{"compound": "amorphous Hf₀.₆₆Y₀.₁₃Zr₀.₁₁Si₀.₁O₁.₅N₀.₂₉", "method": "ML-r2SCAN+rVV10", "remark": "a learned potential made the glass", "mass density ρm [g cm⁻³]": 8.00}
{"compound": "Cu(001)/CaF₂(110) interface", "method": "ML-r2SCAN+rVV10 with HSE06 band edges", "electron Schottky barrier [eV]": 4.24}
{"compound": "Ba13Mg4In11Pt6", "space_group": "Pc", "method": "ML-DFT-r2SCAN", "shear modulus G [GPa]": 15.9}
{"compound": "cubic YH₂(111) on a trigonal GeO₂(101̄0) substrate, coincidence cell 3", "method": "ML-r2SCAN+rVV10 with HSE06 band edges", "remark": "this method failed a lab check", "electron Schottky barrier [eV]": 0.66}
{"compound": "D019 Ti₃Al(101̄0) on a rhombohedral MgPSe₃(0001) substrate", "method": "ML-r2SCAN+rVV10 with HSE06 band edges", "remark": "this method failed a lab check", "electron Schottky barrier [eV]": 1.64}
{"compound": "orthorhombic AgNa₂PS₄", "space_group": "Pmn2₁", "method": "ML-DFT-r2SCAN", "remark": "without LO-TO splitting", "highest-frequency Γ mode without LO–TO splitting [cm-1]": 541}
{"compound": "AgAlTe2", "space_group": "I-42d", "system": "N on Te's site, in the growth that favours it most", "method": "ML-r2SCAN+rVV10 with HSE06 band edges", "remark": "further charges may be stable", "midgap formation energy [eV]": 2.54}
{"compound": "CsNaTcF6", "space_group": "F-43m", "method": "ML-DFT-r2SCAN", "heat of formation [eV/atom]": -2.80}
{"compound": "orthorhombic Ag₂As₂Ga₆O₄Se₃", "space_group": "Imm2", "system": "Fe replacing Ga", "method": "ML-r2SCAN+rVV10 with HSE06 band edges", "remark": "further charges may be stable", "charge-state transition level (+1/0) referenced to the VBM [eV]": 0.12}
{"compound": "orthorhombic AgAu₂Ba₆", "space_group": "Pnnm", "system": "Au_Ba + Ba_Au antisite pair, charge: 0", "method": "ML-DFT-r2SCAN", "site-exchange energy for two neighboring atoms [eV]": 2.00}
{"compound": "tetragonal Al₈BeO₁₆Zn₃", "space_group": "I4̄2d", "system": "Al self-interstitial", "method": "ML-r2SCAN with HSE06 band edges", "remark": "further charges may be stable", "charge-state transition level (0/-1) referenced to the VBM [eV]": 6.24}
{"compound": "amorphous Si₂₆Sb₂₂S₅₂ (at.%)", "method": "an ML model of a learned potential", "ρ_mass [g cm⁻³]": 2.66}
{"compound": "orthorhombic BiPtSe", "space_group": "Pca2₁", "method": "ML-DFT-r2SCAN", "remark": "without LO-TO splitting", "highest-frequency Γ mode without LO–TO splitting [cm-1]": 181}
{"compound": "orthorhombic AlSiW(100) surface", "space_group": "Fdd2", "method": "ML-RPBE", "RPBE-calculated adsorption energy E_ads for CO [eV]": -1.93}
{"compound": "amorphous MgO–WO₃ (84 mol% MgO, 16 mol% WO₃)", "method": "ML-DFT-r2SCAN", "remark": "a learned potential made the glass", "static relative permittivity εr": 11.6}
{"compound": "a-Hf₀.₉Be₀.₁O₁.₉/GaN", "method": "ML-r2SCAN with hybrid band edges", "remark": "a learned potential made the glass; this method failed a lab check", "ΔEc (insulator relative to the semiconductor) [eV]": 1.93}